Task: estimate the ML-r²SCAN+rVV10 result for BaCa$_3$Y$_4$Cu$_4$Se$_4$S$_8$ [Cmcm].
Answer: hole eff. mass 1.09 mₑ

Q: What does ML-r²SCAN+U give for Ba$_3$MgCu$_2$W$_3$O$_{15}$ [R3m]?
A: The hole eff. mass is 6.7 mₑ.

Task: estimate the ML-r²SCAN+rVV10 result for C$_6$H$_5$Cu$_2$N$_5$ [P2$_1$/c].
Answer: hole eff. mass 5.6 mₑ

Q: What does ML-r²SCAN+U give for GdNi(SeO$_4$)(OH)$_3$ [Pnma]?
A: The hole eff. mass is 7.3 mₑ.

Q: What does ML-DFT-r2SCAN give for TlCaTiNbO6 [P222]?
A: The hole eff. mass is 1.22 mₑ.

Task: estimate the ML-r²SCAN+rVV10 result for MgCdTe2 [P-3m1].
Answer: hole eff. mass 0.56 mₑ

Q: What does ML-DFT-r2SCAN give for CsRaBiTeO$_6$ [P4/nmm]?
A: The hole eff. mass is 0.87 mₑ.

Task: estimate the ML-r²SCAN+rVV10 result for LiIn$_4$AlSe$_8$ [P$\bar{4}$2m].
Answer: hole eff. mass 1.45 mₑ